Rough figures, taken from calculations and perturbed at random

C on O's site next to Sr on Hf's site in ferroelectric orthorhombic HfO2 was studied in approximate HSE06, where its depth of the -2/-3 level below the CBM equals 1.59 eV.
Al on Si's site next to interstitial Cr in diamond cubic Si (Fd-3m) was studied in approximate HSE06, where its transition level for +1/0 relative to the VBM equals 0.29 eV.
Within approximate HSE06, the S-on-C substitution in the first coordination shell of S on the C sublattice in 4H-SiC (P63mc) is found to have a ε(+2/+1) referenced to the valence band edge of 2.69 eV.
Within approximate HSE06, Ti on the Hf site beside substitutional Sr on the Hf sublattice in Hf0.5Zr0.5O2 in hafnia's polar orthorhombic form, with Hf and Zr in alternate (001) planes (remark: the host may rearrange around Sr_Hf–Ti_Hf(0)) is found to have an energy released by the reaction Sr_Hf(0) + Ti_Hf(0) → Sr_Hf–Ti_Hf(0) of 1.36 eV.